About these data: all values are estimated by a machine-learned model of the named method and are neither calculated nor measured. Some random noise has been added.

Entry for an extra B atom between lattice sites next to substitutional C on the Si site in α-quartz SiO2 (remark: all defects neutral): estimated HSE06 pair binding energy = 4.63 eV.
Estimated HSE06 puts the binding energy (neutral pair relative to its separate neutral parts, positive if bound) for the nearest-neighbour pair of an interstitial Pd atom and the Be-on-Zr substitution in Hf0.5Zr0.5O2 in hafnia's polar orthorhombic form, with Hf and Zr in alternate (001) planes at 6.6 eV.
Estimated HSE06 | vanadium substituting for Zn with Be on the Zn sublattice as its nearest neighbour in zinc-blende ZnTe | pair binding energy (energy of the isolated neutral defects minus that of the neutral pair) | about 0.8 eV
With the estimated HSE06 functional, the pair binding strength (energy by which the neutral pair lies below its separate neutral constituents) for Ba on the Zr sublattice paired with the H_i defect at nearest-neighbour distance in monoclinic ZrO2 works out to about 4.7 eV.
Based on estimated HSE06, the pair binding energy for CeO2 containing one W atom in an interstitial position and a single O interstitial as nearest neighbours (remark: all defects neutral) is estimated at about 2.28 eV.
[estimated HSE06] The pair dissociation energy (energy needed to split the neutral pair into isolated neutral defects) for a complex of Zr substituting for Mg and Sc on the Mg sublattice at nearest-neighbour separation in rock-salt MgO is 0.86 eV.
The pairing energy (isolated neutral defects minus neutral pair, positive if bound) for a single Al atom replacing Zr immediately neighbouring the Na-on-Zr substitution in HfZrO4, according to estimated HSE06, is -0.37 eV.
The short answer is that the estimated HSE06 neutral complex binding energy for the 1NN complex of the Li_i defect with a single Sc atom replacing La in rhombohedral LaAlO3 is 2.0 eV.
System: the O monovacancy with the Fe_i defect as its nearest neighbour in rhombohedral LaAlO3 (remark: all defects neutral); functional: estimated HSE06; binding energy: about 1.71 eV.
We consider P substituting for Zr as a nearest neighbour of interstitial Mo in ZrO2 (P21/c), for which the estimated HSE06 association energy (energy released on pairing, with all species neutral) is about 2.7 eV.
